Estimated by a model fitted to DFT

cubic Ti₃AlN(110)/cubic AgI(110) junction by surrogate r²SCAN+rVV10 (remark: this method failed a lab check: work of separation) → work of separation per unit area 1.88 J m⁻²
F-43m SiC(110) on Fm-3m CaSe(100) by surrogate r²SCAN+rVV10 → work of separation per unit area 0.63 J m⁻²
orthorhombic PbZrO₃(100)/tetragonal AgLaOS(102) junction by surrogate r²SCAN+rVV10 → work of separation per unit area 1.35 J m⁻²
TaN-ended ε-TaN-structured TaN(0001)–Ni(111) interface by surrogate r²SCAN+rVV10 (remark: this method has passed no lab check, and failed one on pairs that react) → interface separation energy 2.8 J m⁻²
P63/mmc BaAgP(10-10) on Fm-3m AgBr(100) by surrogate r²SCAN+rVV10 → work of separation per unit area 0.88 J m⁻²
P63/mmc Ru(10-10) on Cmc21 Si2N2O(110) by surrogate r²SCAN+rVV10 (remark: this method failed a lab check: work of separation) → work of separation per unit area 2.2 J m⁻²
orthorhombic GdScO₃(100)/orthorhombic PtO₂(100) junction by surrogate r²SCAN+rVV10 → work of separation per unit area 2.81 J m⁻²
tetragonal CuAl₂(101)/cubic LaN(100) junction by surrogate r²SCAN+rVV10 (remark: this method failed a lab check: work of separation) → work of separation per unit area 1.83 J m⁻²